formula & space group & theory & universal elastic anisotropy index \\
\hline
Ga2La & R-3m & ML-DFT (r2SCAN) & 0.31 \\